Rough figures, taken from calculations and perturbed at random

approximate hybrid DFT (HSE06) predicts that a vacancy of O next to interstitial H in monoclinic HfO2 in P21/c (remark: at or just beyond a band edge in HSE06) has a transition level ε(2−/3−) measured from the VBM of 5.89 eV.
approximate DFT (r2SCAN) predicts that the nitrogen–vacancy pair moving on the silicon sublattice in Si (neutral, unpaired electrons: 1) (remark: The program warned of excitonic_instability at the lowest form or on the highest hop, so an electronic state may not be the lowest) has a 3D migration barrier of 3.08 eV.